Within ML-r2SCAN, tetragonal MgZr2In (space group #139) is found to have a plasma frequency of 3.46 eV.
orthorhombic Al2Pd3Si (space group #65) was studied in ML-r2SCAN, where its plasma frequency equals 6.18 eV.